We used a machine-learned model to estimate what the named method would give for every value below; these are not calculations or measurements. Some random noise has been added.

Result for the complex formed when interstitial H joins a dopant-vacancy complex of composition In2V in Ge, ML-predicted HSE06 level, trap binding energy (last interstitial only, all species neutral, positive if trapped): 1.7 eV.
[ML-predicted r2SCAN+rVV10] The work of adhesion (energy per area to part the interface into relaxed surfaces, leaving the impurity where the energy is lower) for the Os(0001)/ZrO2-ended BaZrO3(001) (cubic perovskite structure) stack with O at a dose of 1.2e15 cm^-2 between the layers (remark: this method failed a lab check: a work of adhesion's change between two substrates) is 0.89 J/m².
Here the work of separation (relaxed, with the impurity staying on whichever surface gives the lower energy) for WC-ended ζ-Fe2N-type W2C(110) coated with Cu(001), with N impurities at 1.1e15 cm⁻² at the boundary (remark: this method has passed no lab check, and failed one on pairs that react) is given by ML-predicted r2SCAN+rVV10 as 1.71 J/m2.
This section concerns Sr(111) on N-ended Ta2N(-12-11) (ε-Fe2N structure) with Zr at 3.9 atoms per nm² where the two meet (remark: this method has passed no lab check, and failed one on pairs that react), whose impurity-modified work of separation in ML-predicted r2SCAN+rVV10 is 1.57 J/m².
For the Ru_i defect in the first coordination shell of one Ti atom in an interstitial position in GaSb (F-43m), the ML-predicted HSE06 binding energy (neutral pair relative to its separate neutral parts, positive if bound) is 1.8 eV.
The relaxed work of separation for Ru(0001) on baddeleyite-type ZrO2(-111) with C impurities at 4.5e14 cm⁻² trapped beneath the film (remark: not checked against measurements), according to ML-predicted r2SCAN, is 1.0 J/m².
Within the ML-predicted HSE06 approximation, the binding energy of the added interstitial for the defect in germanium made by adding the O_i defect to the dopant-decorated vacancy C3V (remark: all defects neutral) takes the value 1.5 eV.
The ML-predicted HSE06 functional places the cluster binding energy (isolated neutral vacancy and dopants minus the neutral cluster) for the vacancy-dopant cluster BiSi2V in germanium at 2.1 eV.
Entry for a monovacancy with four Al substituted in its first shell in Ge (Fd-3m) with a single Ti interstitial attached: ML-predicted HSE06 capture energy (drop in energy on adding one neutral interstitial to the neutral cluster) = 2.2 eV.
When the Ga-on-Si substitution sitting between the Yb3Ge5 film and the Si(111) surface (remark: an idealized interface) is treated with ML-predicted r2SCAN, the segregation energy (best interface site versus semiconductor bulk, negative values favour pile-up) is about -0.9 eV.
Modelling an extra F atom between lattice sites immediately neighbouring substitutional Cd on the Ga site in Ga2O3 (C2/m) (remark: all defects neutral) with ML-predicted HSE06, one finds that the defect-defect binding energy is about 1.1 eV.
For reference, the ML-predicted r2SCAN interfacial segregation energy (energy at the preferred interface site, taking the semiconductor interior as zero) for one P atom in place of a host Si atom at the plane of contact between VGe2 and Si(001) (remark: an idealized interface) is -0.7 eV.
This section concerns the complex formed when an interstitial Cu atom joins the BiV complex in germanium, whose interstitial trapping energy (energy before capture minus energy after, neutral charge states throughout) in ML-predicted HSE06 is about 2.9 eV.
Result for the Ru(0001)/anti-CdI2-type Ta2C(01-12) interface with N at an areal density of 5.5 nm^-2 (remark: this method has passed no lab check, and failed one on pairs that react), ML-predicted r2SCAN+rVV10 level, relaxed work of separation: 3.46 J/m2.
